Learned estimates of DFT results for possibly hypothetical materials (not simulated directly):

ML-r2SCAN+U, with HSE06's ε∞ gives tetragonal LaV3O6 (space group P42) an ε_s of 17.7.

ML-r2SCAN+U and PBEsol+U gives monoclinic Ba3PdMn2O9 (space group C2/m) an ε_s of 23.2.

ML-r2SCAN+U and HSE06 predicts that tetragonal GeNiO4 (space group I41md) has an ε_s of 17.4.

ML-r2SCAN+U predicts that monoclinic Ag5Cu3P4O12 (space group C2/m) has an ε_s of 9.8.

ML-HSE06 gives monoclinic Ba5Ga6O14 (space group P21/c) an ε_s of 12.8.

ML-r2SCAN predicts that monoclinic RbLa(NH2)4 (space group C2/c) has an ε_s of 8.9.

ML-r2SCAN and r2SCAN+rVV10 predicts that orthorhombic Hf2Zn3Pb4W3S20 (space group C2221) has an ε_s of 17.6.

ML-r2SCAN and HSE06 gives CaNbF6 (space group P-1) an ε_s of 5.54.

ML-r2SCAN predicts that tetragonal BiSbO3 (space group P4/nmm) has an ε_s of 42.5.

ML-r2SCAN and HSE06 predicts that C10H10Cl2N2O (space group P-1) has an ε_s of 3.97.

ML-r2SCAN and r2SCAN+rVV10 predicts that rhombohedral RbLaSe2 (space group R-3m) has an ε_s of 11.4.

ML-r2SCAN and r2SCAN+rVV10 gives cubic PtP4F12 (space group I-43m) an ε_s of 4.23.